Machine-learning estimates, not calculations

Formula	Space group	Case	Theory	Remark	Result
θ-aluminum oxide	-	pair made of a Br-on-O substitution and a F interstitial defect	ML-estimated DFT-HSE06	-	pairing energy ((Br_O–Fᵢ)⁺ from Br_O⁺ + Fᵢ⁰, positive = bound) 1 eV
baddeleyite-type hafnia	-	pair made of an In-on-Hf substitution and a K-on-Hf substitution	ML-DFT-HSE06	shallow levels aren't counted	(+/0) level relative to the valence band maximum 0.34 eV
3C-silicon carbide	F4̄3m	interstitial Cr (Crᵢ) diffusion, q=+3	ML-DFT-HSE06	-	migration barrier 3.21 eV
zinc-blende SiGe	F-43m	Au on Si's site next to interstitial H, an ordered alloy	ML-predicted DFT-HSE06	-	pairing energy (EF at the VBM, positive = bound) 0.52 eV
m-zirconium dioxide	-	pair made of a B-on-Zr substitution and a Na interstitial defect	surrogate DFT-HSE06	-	pairing energy (neutral pair from neutral constituents, positive = bound) 5.35 eV
monoclinic IGZO (InGaZnO₄)	P2/m	pair made of a B-on-Zn substitution and a F interstitial defect, atomically ordered alloy	ML-predicted DFT-HSE06	-	pairing energy ((B_Zn–Fᵢ)⁰ from B_Zn⁺ + Fᵢ⁻, positive = bound) 0.83 eV
diamond cubic Si	Fd-3m	interstitial Cl next to interstitial F	ML-predicted DFT-HSE06	shallow levels aren't counted	(2+/0) level relative to the valence band maximum 0.22 eV
hexagonal La2O3	P-3m1	Li on La's site next to P on O's site	ML-estimated DFT-HSE06	shallow levels aren't counted	(5+/3+) level's depth below the conduction band minimum 3.6 eV
gallium arsenide (GaAs)	-	pair made of a Be interstitial defect and a Li interstitial defect	ML-estimated DFT-HSE06	shallow levels aren't counted	(3+/+) level relative to the valence band maximum 0.58 eV
gallium nitride (GaN)	-	pair made of a S-on-N substitution and a Sr-on-Ga substitution	surrogate DFT-HSE06	shallow levels aren't counted	(+/0) level relative to the valence band maximum 0.39 eV
aluminum nitride (AlN)	-	pair made of an As-on-Al substitution and an Al vacancy defect	ML-DFT-HSE06	shallow levels aren't counted	(0/-) level's depth below the conduction band minimum 3.58 eV
2H-molybdenum disulphide	-	pair made of a Be-on-Mo substitution and a C-on-S substitution	ML-estimated DFT-HSE06	-	pairing energy ((Be_Mo–C_S)⁰ from Be_Mo⁰ + C_S⁰, positive = bound) 1.4 eV
GeO2	P42/mnm	Pd migration by the interstitial mechanism, rutile, charge +4	ML-predicted DFT-r2SCAN	-	migration barrier 1.84 eV
h-boron nitride	-	pair made of a C-on-B substitution and a Ti-on-B substitution	ML-predicted DFT-HSE06	-	pairing energy ((C_B–Ti_B)²⁺ from C_B⁺ + Ti_B⁺, positive = bound) -0.61 eV
β-gallium(III) oxide	-	pair made of a B-on-Ga substitution and a F-on-O substitution	ML-DFT-HSE06	-	pairing energy (Fermi level at the host's own trapped hole's level, positive = bound) 0.15 eV
zinc telluride (ZnTe)	-	pair made of an I-on-Te substitution and a Mn interstitial defect	ML-predicted DFT-HSE06	shallow levels aren't counted	(+/0) level relative to the valence band maximum 1.77 eV
HfZrO4	Pc	Y migration by the interstitial mechanism, ordered ferroelectric, charge +1	estimated DFT-r2SCAN	-	migration barrier 1.89 eV
quartz (silica)	P3₂21	pair made of a C-on-Si substitution and a Ga-on-O substitution	ML-predicted DFT-HSE06	shallow levels aren't counted	(0/-) level relative to the valence band maximum 4.76 eV
anatase titanium dioxide	I4₁/amd	Vac_Ti-mediated Y_Ti diffusion, q=-5	ML-estimated DFT-r2SCAN	-	migration barrier 2.25 eV
bixbyite In2O3	Ia-3	Se on O's site next to Ti on In's site	surrogate DFT-HSE06	shallow levels aren't counted	(7+/5+) level relative to the valence band maximum 0.36 eV
zinc-blende InP	F-43m	As on In's site next to Fe on In's site	ML-estimated DFT-HSE06	-	pairing energy (neutral pair from neutral constituents, positive = bound) 0.56 eV
aluminum (Al)	-	Vac_Al-mediated Ti_Al diffusion	ML-predicted DFT-r2SCAN	-	migration barrier 1.57 eV
C	Fd-3m	Te migration by the interstitial mechanism, diamond-cubic, charge +1	ML-DFT-r2SCAN	-	migration barrier 5.48 eV
tetragonal hafnium silicate (HfSiO₄)	I4₁/amd	pair made of an In-on-Hf substitution and an Y-on-Si substitution	ML-estimated DFT-HSE06	shallow levels aren't counted	(+/0) level relative to the valence band maximum 0.55 eV